Approximate values: calculated results with some random noise added.

The value we adopt for the approximate r2SCAN with HSE06 band edges p-SBH of the interface between crystalline TiWN$_{2}$ and a-Al$_{2}$O$_{3}$, with 7 O/nm² at the interface (remark: a learned potential made the glass; doubtful) is 2.85 eV.
For a system consisting of amorphous B0.6Al0.4O0.91N0.39 on 4H-SiC (remark: a learned potential made the glass), the approximate r2SCAN with hybrid band edges valence band offset (barrier for holes) is 1.16 eV.
Note on WSi2 on Si(001), with segregated Pd (remark: this method failed its lab check): p-SBH with approximate r2SCAN with HSE06 band edges is 0.61 eV.
The approximate r2SCAN+rVV10 with HSE06 band edges prediction for the p-SBH of NiO (100) covered by Cr (100) (remark: this method failed a lab check: a barrier's change between two metals on one substrate) is 3.6 eV.
Estimated p-SBH for Si (111) covered by ZrIr$_{3}$ (remark: this method failed its lab check) (approximate r2SCAN with HSE06 band edges): about 0.38 eV.
Applied to Pnma NiSi(011) on P-3m1 AgScSe2(10-10) (remark: this method failed a lab check: a barrier's change between two metals on one substrate), approximate r2SCAN+rVV10 with HSE06 band edges gives the p-SBH as 0.2 eV.
Estimated p-SBH for Li$_{3}$Sb (111) covered by Hf (0001) (remark: this method failed a lab check: a barrier's change between two metals on one substrate) (approximate r2SCAN+rVV10 with HSE06 band edges): about 1.10 eV.
Question: For AgAlO$_{2}$ (10-10) covered by Ti$_{2}$O (10-10) (remark: this method failed a lab check: a barrier's change between two metals on one substrate), what is the p-SBH in approximate r2SCAN+rVV10 with HSE06 band edges? Answer: 2.3 eV.
For single-layer MoSe$_{2}$ in contact with Ir (100) (remark: this method failed a lab check: a barrier's change between two contacts, against spectra), the p-SBH at the approximate r2SCAN+rVV10 with HSE06 band edges level of theory is 0.85 eV.
With approximate r2SCAN+rVV10 with HSE06 band edges, the p-SBH for Li$_{2}$Se (110) covered by Zr$_{3}$Te (101) (remark: this method failed a lab check: a barrier's change between two metals on one substrate) is 2.9 eV.
The short answer is that the approximate r2SCAN+rVV10 with HSE06 band edges p-SBH for Pmmn CuTe(001) on I41/amd TiO2(112) (remark: this method failed a lab check: a barrier's change between two metals on one substrate) is 3.25 eV.
